Estimated by a model fitted to DFT

When a Mn atom occupying a C site next to a vacancy on the C site in 4H-SiC is calculated with ML-HSE06, the complex binding energy with E_F at mid-gap is 2.21 eV. We ran ML-predicted HSE06 on Cd on Ga's site next to Hf on Ga's site in wurtzite GaN and found that its binding energy for E_F pinned at the valence band's top is 0.16 eV. We ran ML-predicted HSE06 on Na at a site normally held by Hf directly beside Ti at a site normally held by Hf in monoclinic HfO2 and found that its fixed-charge binding energy (q = -3) is 0.46 eV. We ran surrogate HSE06 on La at a site normally held by Al immediately neighbouring one Fe atom in place of a host Al atom in sapphire (Al2O3) and found that its complex binding energy, Fe_Al(+2) + La_Al(+1) → Fe_Al–La_Al(+3) is -0.14 eV. When Be on Zr's site next to Na on Zr's site in baddeleyite (ZrO2) is calculated with ML-HSE06, the binding energy (positive if they attract) (between neutral defects) is 2.29 eV.